# Values estimated by a neural network for real and hypothetical materials

ML-DFT-r2SCAN run on Ga₄Sc₄Y₅ (space group I4/m) finished: estimated electronic band gap = 0.00 eV
ML-r2SCAN+rVV10 run on ZnAl₂S₄(110)/SrN₆(011), coincidence cell 3 (remark: this method failed a lab check) finished: work of interfacial separation = 0.59 J/m²
ML-r2SCAN+rVV10 run on Zn₃Sr₃Te₂O₁₂ (space group Ia-3d) finished: compression modulus = 128 GPa
ML-DFT-r2SCAN run on Pd₂Mn (space group C2/m) finished: estimated electronic band gap = 0.00 eV
ML-r2SCAN+rVV10 run on melt-quenched amorphous (Ta₂O₅)₀.₉₂₃(TeO₂)₀.₀₇₇ (remark: a learned potential made the glass) finished: mass density (ρ) = 7.41 g/cm^3
ML-r2SCAN+rVV10 run on Au(001) on CaWO4(112) (scheelite structure) (remark: this method failed a lab check) finished: work of separation (WoS) = 0.52 J/m²
ML-r2SCAN+rVV10 run on ordered Rb₀.₅Na₁.₅AgAs (space group Pm) finished: conduction-band effective mass = 0.275 mₑ
ML-DFT-r2SCAN run on Hf2PdB10 (space group Pbam) finished: G = 114 GPa
ML-r2SCAN+rVV10 run on TiNi3 (space group R3) finished: compression modulus = 216 GPa
ML-r2SCAN, quasi-harmonic to first order run on PrEr3S6 (space group P21/m) finished: mean linear thermal expansion coefficient at 300 K from r2SCAN = 9.6 ppm/°C
ML-r2SCAN+rVV10 with HSE06 band edges run on AlGaAs₂(100) [zincblende (110)]/trigonal La₂O₃(0001) heterojunction finished: valence band lineup (film measured from the substrate) = 2.91 eV
ML-r2SCAN+rVV10 run on melt-quenched amorphous (Al₂O₃)₀.₂₉₉(HfO₂)₀.₅₀₇(Y₂O₃)₀.₁₄₂(Sc₂O₃)₀.₀₅₂ (remark: a learned potential made the glass) finished: mass density (ρ) = 6.10 g/cm^3